Machine-learning estimates for possibly hypothetical materials (not calculations)

When Cr3Si on O-terminated diamond(111) is calculated with ML-DFT-r2SCAN, the areal energy density of the interface is -3.74 J/m2. We ran ML-r2SCAN+rVV10 on CrO3 in #62 and found that its hole effective mass m_h* is 3.5 m0. When zirconium(0001) on top of Sn-terminated orthorhombic perovskite-structured calcium stannate (010) is calculated with ML-r2SCAN+rVV10 with HSE06 band edges, the E_c − E_F at the interface is 0.49 eV. We ran ML-DFT-r2SCAN on Ga3Be on amorphous SiO2 (remark: a learned potential made the glass; this method failed a lab check) and found that its effective work function is 4.10 eV. When LiGaSi2N4 in #33 is calculated with ML-DFT-HSE06, the predicted band gap E_g is 5.60 eV. We ran ML-r2SCAN+D3 on amorphous AsSe (atomic ratio As:Se = 40:60) (remark: a learned potential made the glass) and found that its formation energy per atom is -0.02 eV per atom. When RbTaOBr4 in #5 is calculated with ML-r2SCAN+rVV10, the bulk modulus B_0 is 19.7 GPa. When cadmium(0001) on top of delafossite-structured PtCoO2(11−20) is calculated with ML-r2SCAN+rVV10 (remark: this method failed a lab check), the interfacial cleavage energy is 1.66 J/m2.